Machine-learning estimates, not calculations

## α-quartz SiO2 [P3221], vacancy of Si next to interstitial K
surrogate HSE06 results
binding energy of the -3 complex: 5.21 eV

## fluorite CeO2, nearest-neighbor pair of substitutional W on the Ce sublattice and Be at a Ce site
surrogate HSE06 results
binding energy when E_F lies at mid-gap: 1.07 eV

## zinc-blende GaAs, mobile interstitial S in charge state -2
ML-HSE06 results
migration energy: 1.14 eV

## monoclinic ZrO2, complex of substitutional Be on the Zr site and a single P atom replacing Zr at nearest-neighbour separation
ML-predicted HSE06 results
binding energy for all-neutral constituents: 3.87 eV